Estimates from a network trained on simulations for known or invented materials (not calculations)

[ML-r2SCAN+rVV10] amorphous Nb42Al31Ga27 oxynitride with 51% N (remark: a learned potential made the glass): per-atom formation energy = -1.9 eV per atom
[ML-r2SCAN+rVV10] film of NiAl(110) on TaN(110) (rock salt structure) (remark: this method failed a lab check): work of interfacial separation per unit area = 3.3 J m⁻²